- SrLaAuSeS2 (Cmcm): ML-r2SCAN + SOC band gap E$_g$ including spin-orbit coupling (r2SCAN) 1.83 eV
- Co3 Ga13 Ta2 Te6 (C2/m): ML-r2SCAN+rVV10 reflectivity at the bottom of the spectral dip 45.5 %
- As1 Cs1 S3 (P2$_1$): ML-r2SCAN+rVV10 shifted to the HSE06 gap Δn at 589 nm 0.35
- SrNa2F6 (P21/m): ML-DFT (r2SCAN) Young's modulus 53 GPa